Predictions of a model fitted to DFT for real and hypothetical materials

When F6 Hg1 Sr2 (P1) is calculated with ML-r²SCAN0, the formation energy is -3.41 eV per atom.
When the interface of In0.5625Al0.4375As0.3125P0.6875 with In0.75Al0.125Ga0.125As0.75Sb0.25 grown on GaSb(001) is calculated with ML-HSE06+SOC (remark: this method failed a lab check), the hole barrier from the first layer into the second is -0.37 eV.